Task: estimate the ML-DFT (r2SCAN) result for BeMn3Se4 in I-42m (at 300 K).
Answer: isotopically pure lattice thermal conductivity 12 W/(m K)

Task: estimate the ML-r2SCAN+rVV10 result for Ba5Na3Ag3Bi2Sb2 in R-3m (at 300 K).
Answer: isotopically pure lattice thermal conductivity 0.8 W/(m K)